Within ML-r²SCAN, VRu (Fm-3m) is found to have a compressional wave velocity of 6.47 km s⁻¹.

Co6As5Ge (Cmmm) was studied in ML-r²SCAN, where its compressional wave velocity equals 5.56 km s⁻¹.

InIrRh (P4/nmm) was studied in ML-r²SCAN, where its compressional wave velocity equals 4.64 km s⁻¹.

Sb2SnZr6 (P-62m) was studied in ML-r²SCAN, where its compressional wave velocity equals 5.01 km s⁻¹.